| Formula | Space group | Method | Remark | Result |
|---|---|---|---|---|
| amorphous La-doped SiO2 (2 cation % La) | - | ML-r2SCAN+rVV10 | a learned potential made the glass | tensile modulus 67 GPa |
| BeAl2Sn2N4 | Immm | ML-r2SCAN+rVV10 | - | plasma energy ħω_p 3.7 eV |
| KNa2LaHf2Te2O14 | P4mm | ML-r2SCAN | without LO-TO splitting | highest Γ-point phonon frequency 867 cm⁻¹ |
| amorphous Si47W33Y13B7 oxide | - | ML-r2SCAN+rVV10 | a learned potential made the glass | mass density 3.9 g cm⁻³ |